formula & space group & method & electron effective mass [electron masses] \\
\hline
Li4HI2Cl & I41/amd & ML-r2SCAN+rVV10 & 0.74 \\
MgInAuSe4S & P1, No. 1 & ML-DFT-r2SCAN & 0.44 \\
Ti2CoIrSb2 & Pm & ML-DFT-r2SCAN & 1.93 \\
ZnBeSe2 & R-3m, No. 166 & ML-DFT-r2SCAN & 0.33 \\